Estimates, from a fitted model

Columns: ML-estimated forbidden gap [eV]; ML-estimated melting temperature T_m [K]; ML-estimated thermal conductivity κ [W/(cm K)]; ML-estimated mean atomic volume [Å³]
Cs₁.₈Rb₀.₂NaMoCl₆ 3.1 864 0.0074 29.2
Zn₅.₆₄GaSn₀.₃₆O₈ 3.1 1861 0.094 11.76
KBa₀.₉Ca₀.₁B₅O₉ 4.3 1145 0.0277 12.37
K₃In₀.₀₅CrC₅.₉₅N₆ 3.7 675 0.0176 18.91
Bi₁.₉₉Ca₀.₀₁Se₃ 0.32 991 0.0121 28.4
Rb3Bi2I0.76Br8.24 2.4 833 0.00243 37.9
Sr2Li4Zn2Ge3S12 3.3 1191 0.0127 20.9
Sr₂AuN₀.₉₄C₀.₀₆ 0.54 1328 0.0121 23.8